Machine-learning estimates, not calculations

| formula | theory | remark | work of separation [J m-2] |
|---|---|---|---|
| Gd₂BiO₂(001)/NiSi₂(111) interface | surrogate r2SCAN+rVV10 | - | 2.41 |
| Sr(001) bonded to WSi₂(110) | surrogate r2SCAN+rVV10 | this method has passed no lab check, and failed one on pairs that react | 1.67 |
| FePt(100)/CuAl₂(110) interface | surrogate r2SCAN+rVV10 | - | 3.85 |
| Tl(0001) bonded to Al₂SiO₅(001) | surrogate r2SCAN+rVV10 | this method failed a lab check: a work of adhesion's change between two substrates | 0.51 |
| TiAl(101)/BiAlO₃(112̄0) interface | surrogate r2SCAN+rVV10 | this method failed a lab check: work of separation | 3.15 |
| MoC(101̄1)/hexagonal MoTe₂(0001) interface | surrogate r2SCAN+rVV10 | this method failed a lab check: work of separation | 1.08 |
| Cmcm NbB(111) on P63/mmc Zr(0001) | surrogate r2SCAN+rVV10 | - | 4.55 |
| LuMg(100)/LiTa₃O₈(010) interface | surrogate r2SCAN+rVV10 | this method failed a lab check: work of separation | 2.5 |
| Sr(001) bonded to TiAl-terminated Ti₃AlN(001) | surrogate r2SCAN+rVV10 | this method has passed no lab check, and failed one on pairs that react | 1.2 |
| MgH₂(100)/rhombohedral GeTe(112̄0) interface | surrogate r2SCAN+rVV10 | - | 0.68 |
| R-3m PtCoO2(0001) on P-62m SrP(10-10) | surrogate r2SCAN+rVV10 | this method failed a lab check: work of separation | 3.7 |
| TmAu(100)/BP(110) interface | surrogate r2SCAN+rVV10 | this method failed a lab check: work of separation | 2.85 |
| La₂O₂S(0001)/Al₄CO₄(110) interface | surrogate r2SCAN+rVV10 | - | 1.17 |
| TaN(101̄0) [P6̄2m]/WC(101̄1) interface | surrogate r2SCAN+rVV10 | - | 4.63 |
| AgTcO₄(001)/cubic C(110) interface | surrogate r2SCAN+rVV10 | - | 2.12 |
| Ta₂C(0001)/Ar(100) interface | surrogate r2SCAN+rVV10 | this method failed a lab check: work of separation | 0.19 |
| HfSe₂(0001)/CaO₂H₂(0001) interface | surrogate r2SCAN+rVV10 | - | 0.31 |
| orthorhombic CaSnO₃(001)/ZnSnP₂(100) interface | surrogate r2SCAN+rVV10 | - | 0.96 |
| cubic SrZrO₃(110)/BaMg₂Bi₂(0001) interface | surrogate r2SCAN+rVV10 | - | 1.07 |
| RuO₂(100)/ZnTe(110) interface | surrogate r2SCAN+rVV10 | this method failed a lab check: work of separation | 0.91 |
| P213 PtAl(110) on Pbam Ti9Se2(010) | surrogate r2SCAN+rVV10 | - | 2.46 |
| Co₂FeAl(110)/TmNiSb(110) interface | surrogate r2SCAN+rVV10 | this method failed a lab check: work of separation | 2.82 |
| ZrSi₂(021)/HfB₂(101̄1) interface | surrogate r2SCAN+rVV10 | - | 2.94 |
| Pd(110)/BiNbO₄(110) interface | surrogate r2SCAN+rVV10 | this method failed a lab check: work of separation | 1.51 |